Rough figures, taken from calculations and perturbed at random

Within approximate HSE06 hybrid DFT, the sulfur–tantalum complex (SO–TaHf) in baddeleyite-type hafnium oxide (remark: a level of S_O–Ta_Hf may be missing) is found to have a binding energy Eb (positive if bound) for S_O× + Ta_Hf• → (S_O-Ta_Hf)• of 0.26 eV.